Rough figures, taken from calculations and perturbed at random

1. wurtzite GaN (P63mc), As on N's site next to Ca on Ga's site: approximate DFT-HSE06 (remark: As_N–Ca_Ga can rearrange into a lower defect) E<sub>b</sub> for As<sub>N</sub><sup>+</sup> + Ca<sub>Ga</sub><sup>+</sup> -> (As<sub>N</sub>–Ca<sub>Ga</sub>)<sup>2+</sup> (positive = bound) 1.45 eV
2. 4H-SiC (P63mc), B on C's site next to vanadium (V, which isn't a vacancy) on Si's site: approximate DFT-HSE06 transition level ε(−/2−) measured down from the CBM 0.52 eV